crystal & symmetry & functional & product of resistivity and electron mean free path along the most favourable axis [×10⁻¹⁶ Ω m²] \\
\hline
Sc3PdAl3Ir2 & P-62m & ML-r2SCAN meta-GGA & 8.5 \\